These calculated values have been blurred a little, so none is exact

gallium antimonide, interstitial tantalum (Ta_i) diffusion, q = +2, unpaired electrons: 3 / approximate r2SCAN (remark: The search reached its limit of time before it had tried every likely hop, so a lower path is likelier than usual; The lowest form's or the saddle's largest moves, in the smaller cell and then in HSE06, add up to over 0.8 Å, so HSE06's value is less sure) / migration barrier (in all three dimensions) 1.6 eV
3C-silicon carbide, interstitial hafnium (Hf_i) diffusion, q = +4 / approximate r2SCAN / migration barrier (in all three dimensions) 2.36 eV